{"compound": "nickel palladium phosphide NiPdP4", "space_group": "P-1", "method": "ML-r2SCAN", "modulus of rigidity (G) [GPa]": 73}